Approximate values from a learned model (not first-principles results).

rhombohedral C6H18B3Cl6N3Si3 (No. 161) by ML-r2SCAN+rVV10 -> average electron effective mass 1.4 m_e
monoclinic CsInTe2 (No. 15) by ML-r2SCAN+rVV10 -> effective hole mass 1.2 m_e
a-As0.35Se0.65 by ML-HSE06 hybrid DFT (remark: a learned potential made the glass) -> predicted band gap (tail states excluded) 2.2 eV
cubic ZrO2 (111)/orthorhombic antiperovskite Sr3SiO (100) by ML-r2SCAN+rVV10 (remark: this method failed a lab check) -> work of separation (WoS) 0.6 J m⁻²